These calculated values have been blurred a little, so none is exact.

Estimated E_bind ((C_O-Ti_In)[5+] formed from C_O[4+] + Ti_In[+], positive means attraction) for C on O's site next to Ti on In's site in bixbyite In2O3 (Ia-3) (remark: the host may rearrange around C_O–Ti_In(+5); C_O–Ti_In(+5) may not be converged; the host may rearrange around C_O(+4)) (approximate PBE0): about -0.70 eV.
According to approximate LDA (Quantum ESPRESSO, on a learned potential's structure, mesh ang: 32), the segregation energy per defect for a Σ3(111) GB in Ir with P segregated to the large-volume substitutional site in a 3-fold supercell equals -0.09 eV.
The entry for Li migration by the vacancy mechanism in ZnS (F-43m, zinc-blende, on Zn's site, paired with a vacancy of Zn, charge -3) (remark: The guest and the vacancy have formal charges of one sign, so they may repel, and be kept together only by the definition) records the approximate r2SCAN highest solute-jump saddle-point energy E_sp as 0.41 eV.
The approximate dielectric-dependent hybrid + spin-orbit coupling value of the CBO (β-Al0.75In0.25GaO3 relative to β-In0.25Ga1.75O3) for the β-Ga1.75In0.25O3–β-In0.25Al0.75GaO3 heterointerface, pseudomorphic on β-Ga2O3(−201) is about 0.54 eV.
The approximate HSE06 data give the E_bind (neutral defects, positive means attraction) for a pair made of a native O interstitial and a substitutional F impurity at the O site in bixbyite Y2O3 (remark: the host may rearrange around F_O–O_i(0)) as 3.14 eV.
As for Hf on La's site next to a vacancy of La in hexagonal La2O3 (P-3m1) (remark: a level of Hf_La(0) may be missing), the E_bind ((Hf_La-V_La)[3-] formed from Hf_La[0] + V_La[3-], positive means attraction) with approximate HSE06 comes out at 0.6 eV.
In the case of a pair made of interstitial Cu and B at a substitutional site in diamond cubic Si (Fd-3m), the E_bind (neutral defects, positive means attraction) from approximate HSE06 is about 1.54 eV.
Approximate HSE06 puts the transition level ε(0/-) measured from the VBM for Al on Si's site next to interstitial F in alpha-quartz SiO2 (P3221) (remark: Al_Si–F_i(0) can rearrange into a lower defect; Al_Si–F_i can rearrange into a lower defect) at 2.7 eV.
Note that the approximate r2SCAN dopant segregation energy (interface minus Ge bulk) for substitutional Be on Ge or Si sites at the Ge/Si(110) interface (1.59×10¹⁴ per cm²) is 0.14 eV.
For a bilayer with Sb2Te2Se on top of SnS2 (remark: this method failed a lab check: barrier for holes), the VBO (SnS2 relative to Sb2Te2Se) expected from approximate r²SCAN+rVV10 with HSE06 band edges is -2.18 eV.
For C migration by the vacancy mechanism in SnO (P4/nmm, tetragonal, on O's site, paired with a vacancy of O, charge 0), the migration barrier in the (0 0 1) plane at the approximate HSE06 level of theory is 1.6 eV.
For Zn on Ga's site next to a vacancy of Ga in zinc-blende GaP (F-43m) (remark: Zn_Ga–v_Ga(-1) can rearrange into a lower defect; the host may rearrange around Zn_Ga–v_Ga(-1); the host may rearrange around Zn_Ga–v_Ga(-2); Zn_Ga–v_Ga can rearrange into a lower defect), the transition level ε(-/2-) measured down from the CBM expected from approximate HSE06 is 1.57 eV.
